Machine-learning estimates, not calculations

hexagonal PtSn(10-10)/hexagonal Hf$_3$Al$_3$C$_5$(0001) by ML-predicted r2SCAN+rVV10 -> work of separation per unit area 2.43 J/m²
P63/mcm Ti5Si3(10-10) on P63/mmc Ru(10-10) by ML-predicted r2SCAN+rVV10 -> work of separation per unit area 5.95 J/m²
Fm-3m Th(111) on Fm-3m NdN(100) by ML-predicted r2SCAN+rVV10 (remark: this method failed a lab check: work of separation) -> work of separation per unit area 1.8 J/m²
P-6m2 TaN(11-20) on Fm-3m Ag(100) by ML-predicted r2SCAN+rVV10 -> work of separation per unit area 2.47 J/m²
tetragonal MoSi$_2$(001)/SiO$_2$(001) (P4$_1$2$_1$2) by ML-predicted r2SCAN+rVV10 (remark: this method failed a lab check: work of separation) -> work of separation per unit area 2 J/m²
orthorhombic SrGa$_2$Te$_4$(010)/rhombohedral InF$_3$(10-11) by ML-predicted r2SCAN+rVV10 -> work of separation per unit area 0.77 J/m²
P-62m SrP(10-10) on P4/nmm BiOBr(001) by ML-predicted r2SCAN+rVV10 -> work of separation per unit area 0.62 J/m²
Pna21 MgGeN2(100) on Pnma Sr2Si(100) by ML-predicted r2SCAN+rVV10 -> work of separation per unit area 1.58 J/m²
orthorhombic CrB$_4$(101)/trigonal Rb$_2$PtC$_2$(10-10) by ML-predicted r2SCAN+rVV10 (remark: this method failed a lab check: work of separation) -> work of separation per unit area 0.72 J/m²
Ag(111)/rhombohedral trifluoride-structured AlF$_3$(11−20) interface by ML-predicted r2SCAN+rVV10 (remark: this method failed a lab check: a work of adhesion's change between two substrates) -> interface separation energy 0.28 J/m²
cubic ZrB$_{12}$(111)/tetragonal TaNi$_2$(110) by ML-predicted r2SCAN+rVV10 -> work of separation per unit area 5.45 J/m²
Pna21 MgGeN2(100) on R-3m Cs2O(10-14) by ML-predicted r2SCAN+rVV10 -> work of separation per unit area 0.94 J/m²
cubic Rh$_2$P(110)/orthorhombic BaPd(010) by ML-predicted r2SCAN+rVV10 -> work of separation per unit area 1.49 J/m²
orthorhombic Ti$_9$Se$_2$(010)/monoclinic TaS$_3$(10-2) by ML-predicted r2SCAN+rVV10 -> work of separation per unit area 1.96 J/m²
monoclinic Pd$_7$Se$_2$(001)/monoclinic ZrSe$_3$(101) by ML-predicted r2SCAN+rVV10 (remark: this method failed a lab check: work of separation) -> work of separation per unit area 1.12 J/m²
rhombohedral LaAlO$_3$(10-14)/cubic Bi$_2$Sn$_2$O$_7$(110) by ML-predicted r2SCAN+rVV10 -> work of separation per unit area 1.13 J/m²
Fm-3m SrTe(100) on 4H SiC(11-20) by ML-predicted r2SCAN+rVV10 -> work of separation per unit area 0.74 J/m²
orthorhombic Cr$_3$C$_2$(101)/hexagonal Mg(0001) by ML-predicted r2SCAN+rVV10 -> work of separation per unit area 2.41 J/m²
cubic Nb$_3$Sn(100)/hexagonal Hf(0001) by ML-predicted r2SCAN+rVV10 -> work of separation per unit area 3.93 J/m²
hexagonal Na$_3$P(0001)/tetragonal Sr$_4$As$_2$O(101) by ML-predicted r2SCAN+rVV10 -> work of separation per unit area 0.82 J/m²
monoclinic MgV$_2$O$_6$(10-1)/cubic TbN(100) by ML-predicted r2SCAN+rVV10 -> work of separation per unit area 1.51 J/m²
cubic RuAl(111)/tetragonal SnO$_2$(100) by ML-predicted r2SCAN+rVV10 (remark: this method failed a lab check: work of separation) -> work of separation per unit area 2.23 J/m²
RuAl(110)/Si$_3$N$_4$(10−10) (α-silicon nitride type) interface by ML-predicted r2SCAN+rVV10 (remark: this method failed its lab check) -> interface separation energy 2.7 J/m²
P63/m Nb3Se4(10-10) on Pm-3n Nb3Pt(100) by ML-predicted r2SCAN+rVV10 -> work of separation per unit area 2.15 J/m²